Please note that all values here are machine-learned estimates of the indicated method's results, not actual calculations or measurements. Some random noise has been added.

For the segregation energy (negative when the best interface site is more stable than a site inside the semiconductor) for Li at an interstitial site at the junction of CaSi and Si(110) (remark: an idealized interface), the estimated r2SCAN value is 0.3 eV.
Checked the estimated HSE06 complex binding energy (energy released on pairing) for neutral defects for B on Ga's site next to interstitial N in zinc-blende GaAs (F-43m) and got 1.61 eV.
For the Ag(001)/CoSi2(111) (fluorite type) boundary decorated with B at 1/2 monolayer coverage (remark: this method has passed no lab check, and failed one on pairs that react), we find the estimated r2SCAN+rVV10 relaxed work of separation (cost per unit area of detaching the film, with the impurity on the more favourable face) to be 1.9 J m-2.
Within the estimated r2SCAN approximation, the bulk-to-interface transfer energy (dopant energy at the best interface site minus that in the semiconductor) for an interface between amorphous Nb2O5 and Si(001) containing a substitutional In atom (remark: an idealized interface; a learned potential made the glass) takes the value about -0.2 eV.
What does estimated HSE06 give for the binding energy (positive if they attract) (between neutral defects) of vanadium at an interstitial site neighboring copper at an interstitial site in ZB indium phosphide? 0.61 eV.
Using estimated HSE06, we find that the pair binding energy (neutral pair from neutral constituents, isolated defects minus complex) for In on Si's site next to interstitial W in zinc-blende SiGe (F-43m, an ordered alloy) is 0.97 eV.
Applied to an oxygen–carbon defect pair (Oᵢ–C_O) in rutile tin(IV) oxide (P4₂/mnm), estimated HSE06 gives the pairing energy for neutral pair from neutral constituents (energy released on pairing) as 3.9 eV.
For a system consisting of the Mo3Ge/Si(001) interface with an extra Mo atom between lattice sites (remark: an idealized interface), the estimated r2SCAN segregation energy is -3.2 eV.
Our estimated r2SCAN+rVV10 estimate of the relaxed film-substrate work of separation for the Pt3Sn(111)/SiO2(0001) (quartz structure) stack with 10.9 atoms/nm² of Mg between the layers (remark: this method failed a lab check: a work of adhesion's change between two substrates) is 0.7 J m-2.
The value we adopt for the estimated r2SCAN interface segregation energy (referenced to the dopant inside the semiconductor, negative if the best interface site attracts it) of S on the Si sublattice where Al meets Si(111) (remark: an idealized interface) is -1.99 eV.
Within estimated r2SCAN, the interfacial work of separation (both surfaces relaxed, impurity retained by the one that binds it more strongly) for the Al3Sc(111)/MgF2(110) (rutile type) stack with 1.3e15 atoms/cm² of C between the layers (remark: not checked against measurements) comes to 0.87 J m-2.
The estimated HSE06 data give the binding energy of the complex (neutral defects, > 0 is attractive) for a Ga–Ga defect pair (Ga_Ge–Ga_Ge) in zinc-blende GeSi (F-43m, #216, modeled as an ordered alloy) as 0.4 eV.
Next is a H–Li defect pair (Hᵢ–Liᵢ) in 2H-WSe₂, where estimated HSE06 puts the binding energy (positive if they attract) (between neutral defects) at 1.0 eV.
The estimated HSE06 functional places the association energy (neutral defects, energy released on pairing) for Sb on Ge's site next to interstitial Zr in zinc-blende SiGe (F-43m, an ordered alloy) at 0.4 eV.
Using estimated HSE06, we find that the binding energy (positive if they attract) (between neutral defects) for the La(Ge)-V(Ge) associate in diamond-cubic Ge is 2.8 eV.
The estimated r2SCAN interfacial segregation energy for Ir2Si (Co2Si type) on Ge(110) with a substitutional Al atom at the interface (remark: an idealized interface) is -0.71 eV.
[estimated HSE06] The binding energy (positive if they attract) (between neutral defects) for the complex formed by a lithium-for-silicon substitution and a vanadium-for-silicon substitution in zinc blende GeSi (F-43m, #216, chemically ordered alloy) is 1.4 eV.
